Estimates, from a fitted model

# ML-estimated band gap [eV]; ML-estimated thermal conductivity [W/(cm K)]
AlInAg2PdSe6, 1.3 0.0057
K3Y0.98Ce0.02P2O8, 7.6 0.0188
Rb2Hg3Te4, 1.6 0.00349
Cs2SnBr9Ru, 1.7 0.00439
Ba0.73Sr0.27MoO4, 4.4 0.0300
Eu2HfAg2S5, 1.7 0.0099
Cu2SnGeS4, 1.8 0.0132
Mn0.08Ge0.92Se, 1.2 0.0134
AgGdBr4, 4.0 0.0052
O0.89Cl0.11S3 (space group P21/m), 2.6 0.0222
GdAl(SbO4)2, 3.9 0.058
InAs0.97Bi0.03, 0.33 0.116
CsYb0.46Bi0.54ZnS3, 2.0 0.0080
Cs3Sn7Ru2, 0.47 0.0167
TbC3N4, 3.8 0.057
AlTl2InS4, 2.5 0.0059